Surrogate-model predictions

RuSb<sub>2</sub>(110)/Cu<sub>3</sub>TaSe<sub>4</sub>(110) stack / estimated r²SCAN+rVV10 / W<sub>sep</sub> 0.79 J m⁻²
Ge<sub>3</sub>N<sub>4</sub>(10-10)/BaZnF<sub>4</sub>(010) stack / estimated r²SCAN+rVV10 / W<sub>sep</sub> 1.02 J m⁻²
PdGa(100)/KErS<sub>2</sub>(0001) stack / estimated r²SCAN+rVV10 (remark: this method failed a lab check: work of separation) / W<sub>sep</sub> 0.35 J m⁻²
Mo<sub>3</sub>B<sub>2</sub>(110)/CoSi<sub>2</sub>(110) stack / estimated r²SCAN+rVV10 / W<sub>sep</sub> 4.98 J m⁻²
Sn(110)/Ca<sub>2</sub>PI(0001) stack / estimated r²SCAN+rVV10 (remark: this method failed a lab check: work of separation) / W<sub>sep</sub> 0.4 J m⁻²
Be(0001) on CaMoO4(001) (scheelite structure) / estimated r²SCAN+rVV10 (remark: this method failed a lab check: a work of adhesion's change between two substrates) / W<sub>sep</sub> 0.51 J m⁻²
LaMg(110)/LaTaO<sub>4</sub>(100) stack / estimated r²SCAN+rVV10 (remark: this method failed a lab check: work of separation) / W<sub>sep</sub> 1.57 J m⁻²
LaNi<sub>2</sub>(100)/Ti(0001) stack / estimated r²SCAN+rVV10 / W<sub>sep</sub> 3.62 J m⁻²
VRh<sub>3</sub>(110)/LaMg<sub>2</sub>(110) stack / estimated r²SCAN+rVV10 / W<sub>sep</sub> 3.97 J m⁻²
Pm-3m KZnF3(110) on Pnma CaSnO3(100) / estimated r²SCAN+rVV10 / W<sub>sep</sub> 2.17 J m⁻²
P6/mmm ZrB2(10-11) on P4/mcc NbTe4(100) / estimated r²SCAN+rVV10 / W<sub>sep</sub> 1.19 J m⁻²
In<sub>2</sub>Si<sub>2</sub>O<sub>7</sub>(010)/KNdS<sub>2</sub>(0001) stack / estimated r²SCAN+rVV10 / W<sub>sep</sub> 0.76 J m⁻²
HfSi<sub>2</sub>(010)/Pd(110) stack / estimated r²SCAN+rVV10 / W<sub>sep</sub> 4.57 J m⁻²
hexagonal La(0001)/BaAg<sub>5</sub>(0001) stack / estimated r²SCAN+rVV10 / W<sub>sep</sub> 1.96 J m⁻²
Pd(111)/Cu<sub>2</sub>GeTe<sub>3</sub>(121) stack / estimated r²SCAN+rVV10 / W<sub>sep</sub> 2.28 J m⁻²
P21/m HfSe3(001) on I4/mmm XeF2(101) / estimated r²SCAN+rVV10 / W<sub>sep</sub> 0.19 J m⁻²
Pnma TiSi(110) on Pm-3m MgPd(110) / estimated r²SCAN+rVV10 / W<sub>sep</sub> 2.4 J m⁻²
hexagonal Dy (10-11)/hexagonal BaNiO3 (10-10) interface / estimated r²SCAN+rVV10 (remark: this method failed a lab check: work of separation) / W<sub>sep</sub> 3.97 J m⁻²
Bi<sub>3</sub>Se<sub>4</sub>(0001)/Ni<sub>2</sub>Ge(100) stack / estimated r²SCAN+rVV10 / W<sub>sep</sub> 1.3 J m⁻²
Cr(100)/KBr(100) stack / estimated r²SCAN+rVV10 (remark: this method failed a lab check: work of separation) / W<sub>sep</sub> 0.34 J m⁻²
LaCuOSe(101)/CaS(100) stack / estimated r²SCAN+rVV10 / W<sub>sep</sub> 0.8 J m⁻²
Ta<sub>2</sub>GaC(0001)/WSe<sub>2</sub>(0001) stack / estimated r²SCAN+rVV10 (remark: this method failed a lab check: work of separation) / W<sub>sep</sub> 1.19 J m⁻²
RuO<sub>2</sub>(110)/Co<sub>2</sub>MnAl(100) stack / estimated r²SCAN+rVV10 / W<sub>sep</sub> 3.94 J m⁻²
R-3m Ca2AsI(0001) on F-43m InAs(111)A / estimated r²SCAN+rVV10 / W<sub>sep</sub> 0.55 J m⁻²